Estimates, from a fitted model

# ML-estimated volume per atom [Å³/atom]; ML-estimated Debye temperature [K]
orthorhombic NaAgTe [Pnma]: 25.6, 170
ErAl4: 19.21, 370
N7H12Si: 8.36, 400
rhombohedral PAlH6 [R-3m]: 11.75, 380
Dy2Mg3Cu9P7: 15.33, 340
Co4P6ON12: 11.08, 650
Ni8TeAs2O16: 10.53, 510
Sr3P11: 22.7, 300
Na6NbAs3O: 22.7, 260
DyAgS2: 22.5, 220
BaY6Si3B6S24F2: 19.76, 340
Pr2Se7W2: 23.5, 220
K3Pb2Cl9: 30.0, 150
hexagonal Pr3MnSb5 [P6_3/mcm]: 26.8, 210
InH2PbO2F3: 12.35, 260
ZnAuF5: 13.48, 230